Machine-learning estimates, not calculations

When hexagonal La$_{10}$Si$_8$O$_3$(10$\bar{1}$0)/trigonal Ta$_2$N(11$\bar{2}$$\bar{1}$) is calculated with ML-estimated r²SCAN+rVV10, the interfacial work of separation is 2.56 J/m2. We ran ML-estimated r²SCAN+rVV10 on cubic Ta(110)/orthorhombic InS(100) (remark: this method failed a lab check: work of separation) and found that its interfacial work of separation is 2.9 J/m2. We ran ML-estimated r²SCAN+rVV10 on tetragonal IrO$_2$(110)/hexagonal NbN(10$\bar{1}$0) and found that its interfacial work of separation is 1.73 J/m2. We ran ML-estimated r²SCAN+rVV10 on hexagonal TaSi$_2$(0001)/hexagonal SrIn$_2$P$_2$(0001) (remark: this method failed a lab check: work of separation) and found that its interfacial work of separation is 2.13 J/m2. When tetragonal FeNi(101)/monoclinic TaAs$_2$(10$\bar{1}$) is calculated with ML-estimated r²SCAN+rVV10, the interfacial work of separation is 2.61 J/m2. When tetragonal CoPt(101)/rhombohedral TlBiS$_2$(10$\bar{1}$4) is calculated with ML-estimated r²SCAN+rVV10 (remark: this method failed a lab check: work of separation), the interfacial work of separation is 1.76 J/m2. When P6/mmm YSi2(11-20) on P-421m BaS3(100) is calculated with ML-estimated r²SCAN+rVV10 (remark: this method failed a lab check: work of separation), the interfacial work of separation is 1.58 J/m2. We ran ML-estimated r²SCAN+rVV10 on tetragonal Mo$_3$B$_2$(110)/hexagonal Y$_5$Si$_3$(10$\bar{1}$0) and found that its interfacial work of separation is 4.31 J/m2. When rhombohedral Ti$_8$C$_5$(01$\bar{1}$2)/tetragonal SnO(001) is calculated with ML-estimated r²SCAN+rVV10 (remark: this method failed a lab check: work of separation), the interfacial work of separation is 0.94 J/m2. We ran ML-estimated r²SCAN+rVV10 on cubic LaPt$_2$(110)/cubic Cu$_3$Au(100) and found that its interfacial work of separation is 2.92 J/m2. We ran ML-estimated r²SCAN+rVV10 on Pnma HfSi(110) on P6/mmm YCu5(10-10) and found that its interfacial work of separation is 2.88 J/m2. We ran ML-estimated r²SCAN+rVV10 on orthorhombic Nb$_2$B$_3$(111)/orthorhombic PdGe(101) and found that its interfacial work of separation is 2.88 J/m2.